Surrogate-model predictions for possibly hypothetical materials:

When monoclinic SrGe3Se4 [No. 6] is calculated with ML-r2SCAN meta-GGA, the distance to the next valence band is 0.209 eV.
When Ti2H2AgN7O4 [P212121] is calculated with ML-r2SCAN+rVV10, the distance to the next valence band is 0.000 eV.
When orthorhombic Ca3Cs2Br8 [No. 32] is calculated with ML-r2SCAN+rVV10, the distance to the next valence band is 0.000 eV.
We ran ML-r2SCAN meta-GGA on PbSi15F64 [P-43m] and found that its distance to the next valence band is 0.000 eV.
We ran ML-r2SCAN+rVV10 on monoclinic Zr2Mg3S7 [No. 10] and found that its distance to the next valence band is 0.027 eV.
When K2SiSe3 [C2/m] is calculated with ML-r2SCAN meta-GGA, the distance to the next valence band is 0.024 eV.
We ran ML-r2SCAN meta-GGA on tetragonal AuYO [No. 122] and found that its distance to the next valence band is 1.585 eV.
We ran ML-r2SCAN+rVV10 on trigonal Ca2RaN2 [No. 164] and found that its distance to the next valence band is 0.024 eV.
When orthorhombic PbSrCs2Sb2 [No. 26] is calculated with ML-r2SCAN+rVV10, the distance to the next valence band is 0.192 eV.
We ran ML-r2SCAN+U+rVV10 on trigonal InK2S6 [No. 147] and found that its distance to the next valence band is 0.052 eV.
When monoclinic KLiN2O6 [No. 14] is calculated with ML-r2SCAN meta-GGA, the distance to the next valence band is 0.000 eV.
When triclinic Ge5H15WO7P2 [No. 2] is calculated with ML-r2SCAN+rVV10, the distance to the next valence band is 0.302 eV.
We ran ML-r2SCAN meta-GGA on orthorhombic Pb2Mn3SeO6 [No. 63] and found that its distance to the next valence band is 0.046 eV.
We ran ML-r2SCAN+rVV10 on orthorhombic Tl2Mg2P2S3O3 [No. 43] and found that its distance to the next valence band is 0.100 eV.
When monoclinic Li3BO3 [No. 14] is calculated with ML-r2SCAN meta-GGA, the distance to the next valence band is 0.002 eV.
When triclinic Se14H6Dy2Rb2O18 [No. 2] is calculated with ML-r2SCAN+rVV10, the distance to the next valence band is 0.164 eV.